K$_{0.5}$Ag$_{0.5}$Ta$_{0.5}$Nb$_{0.5}$O$_{3}$–YSc$_{0.25}$In$_{0.75}$O$_{3}$ heterointerface, strained to SrZr$_{0.25}$Sn$_{0.75}$O$_{3}$ (001); an ML model of a dielectric-dependent hybrid + SOC (remark: this method failed a lab check); hole barrier from the first layer into the second 0.32 eV
SrSnO$_{3}$–Ba$_{0.5}$Ca$_{0.5}$TiO$_{3}$ heterointerface, strained to BaGeO$_{3}$ (001); an ML model of a dielectric-dependent hybrid + SOC (remark: this method failed a lab check); hole barrier from the first layer into the second -0.91 eV
β-Al0.75Ga1.25O3/β-Al1.25Ga0.75O3 on β-Al0.5Ga1.5O3(001); an ML model of a dielectric-dependent hybrid + SOC (remark: this method failed a lab check); hole barrier from the first layer into the second 0.14 eV
KTa$_{0.75}$Sb$_{0.25}$O$_{3}$–AgTaO$_{3}$ heterointerface, strained to PrScO$_{3}$ (001); an ML model of a dielectric-dependent hybrid + SOC (remark: this method failed a lab check); hole barrier from the first layer into the second -0.80 eV
CaTiO$_{3}$–CaHf$_{0.5}$Ti$_{0.5}$O$_{3}$ heterointerface, strained to CaZr$_{0.5}$Ti$_{0.5}$O$_{3}$ (001); an ML model of a dielectric-dependent hybrid + SOC (remark: this method failed a lab check); hole barrier from the first layer into the second 0.36 eV
BiScO$_{3}$–KNbO$_{3}$ heterointerface, strained to Ba$_{0.5}$Pb$_{0.5}$Zr$_{0.5}$Ge$_{0.5}$O$_{3}$ (001); an ML model of a dielectric-dependent hybrid + SOC (remark: this method failed a lab check); hole barrier from the first layer into the second 0.46 eV
NaSbO3/PbSnO3 on SrTiO3(001); an ML model of a dielectric-dependent hybrid + SOC (remark: this method failed a lab check); hole barrier from the first layer into the second -1.38 eV
NaNbO$_{3}$–CaSnO$_{3}$ heterointerface, strained to La$_{0.5}$Bi$_{0.5}$Ga$_{0.75}$Sc$_{0.25}$O$_{3}$ (001); an ML model of a dielectric-dependent hybrid + SOC (remark: this method failed a lab check); hole barrier from the first layer into the second 0.69 eV
β-Al$_{0.75}$In$_{0.25}$GaO$_{3}$–β-AlGaO$_{3}$ heterointerface, strained to β-Ga$_{2}$O$_{3}$ (−201); an ML model of a dielectric-dependent hybrid + SOC (remark: this method failed a lab check); hole barrier from the first layer into the second 0.24 eV
β-Al$_{0.75}$In$_{0.25}$GaO$_{3}$–β-(Al$_{0.625}$Ga$_{0.375}$)$_{2}$O$_{3}$ heterointerface, strained to β-Ga$_{2}$O$_{3}$ (001); an ML model of a dielectric-dependent hybrid + SOC (remark: this method failed a lab check); hole barrier from the first layer into the second 0.16 eV
Ba$_{0.5}$Sr$_{0.5}$TiO$_{3}$–BiInO$_{3}$ heterointerface, strained to PbSn$_{0.5}$Ti$_{0.5}$O$_{3}$ (001); an ML model of a dielectric-dependent hybrid + SOC (remark: this method failed a lab check); hole barrier from the first layer into the second -0.51 eV
KTa$_{0.5}$Nb$_{0.5}$O$_{3}$–Sr$_{0.5}$Ca$_{0.5}$Zr$_{0.5}$Hf$_{0.5}$O$_{3}$ heterointerface, strained to K$_{0.5}$Ag$_{0.5}$Nb$_{0.75}$Sb$_{0.25}$O$_{3}$ (001); an ML model of a dielectric-dependent hybrid + SOC (remark: this method failed a lab check); hole barrier from the first layer into the second 0.34 eV